Surrogate-model predictions

surrogate r²SCAN+rVV10 predicts that Nb2B3(010) deposited on NbB(010) has a work of separation per unit area of 7.11 J m-2.